Values estimated by a neural network for possibly hypothetical materials (not simulated directly):

Sr5ZnTe12 (C2/m, #12), Te vacancy hopping, path: the easiest
functional: ML-r2SCAN+rVV10 on a learned potential's paths
migration energy barrier: 0.71 eV

TmYSnS (R3m), S migration by the vacancy mechanism, path: the easiest
functional: ML-r2SCAN+rVV10 on a learned potential's paths
migration energy barrier: 2.49 eV

HfGe (Pnma, #62), Ge vacancy hopping, path: the easiest
functional: ML-r2SCAN on a learned potential's paths
migration energy barrier: 0.71 eV

GaBP2 (I-42d), B migration by the interstitial mechanism, charge: 3, path: the easiest
functional: ML-HSE06 on a learned potential's paths
migration energy barrier: 0.98 eV

CaF2 (P42/mnm, #136), F vacancy hopping, ion charge: -1, path: the easiest
functional: ML-r2SCAN on a learned potential's paths
migration energy barrier: 0.30 eV

K2UO4 (I4/mmm, #139), K vacancy hopping, ion charge: 1, path: the easiest
functional: ML-HSE06 on a learned potential's paths
migration energy barrier: 0.77 eV

TeAsAuO2 (Imm2, #44), diffusion of interstitial Te, path: the easiest
functional: ML-r2SCAN+rVV10 on a learned potential's paths
migration energy barrier: 0.34 eV

Rb2MnGaS4 (Fddd, #70), Rb vacancy hopping, ion charge: 1, path: the easiest
functional: ML-HSE06 on a learned potential's paths
migration energy barrier: 0.46 eV

HfAl4C4 (P-3m1, #164), diffusion of interstitial Al, path: the easiest
functional: ML-r2SCAN on a learned potential's paths
migration energy barrier: 1.23 eV

CuAlTeSe (Cc, #9), Al vacancy hopping, ion charge: 1, path: the easiest
functional: ML-r2SCAN on a learned potential's paths
migration energy barrier: 1.19 eV

Y2Hf2O7 (C2/m, #12), Y vacancy hopping, ion charge: 3, path: the easiest
functional: ML-r2SCAN on a learned potential's paths
migration energy barrier: 1.76 eV

Ba2CrZrS6 (C2/m), Ba migration by the interstitial mechanism, charge: 2, path: the easiest
functional: ML-HSE06 on a learned potential's paths
migration energy barrier: 0.89 eV